Within ML-r2SCAN, a-SiO2/a-HfO2 (oxide layer: 75% Ta + 25% Y) (remark: a learned potential made the glass; this method failed a lab check; the HfO2 is largely crystalline) is found to have a threshold voltage shift of -0.167 V.
a-SiO2/a-HfO2 (oxide layer: 50% Po + 50% Mg) was studied in ML-r2SCAN (remark: a learned potential made the glass; this method failed a lab check; the HfO2 is largely crystalline), where its threshold voltage shift equals -0.708 V.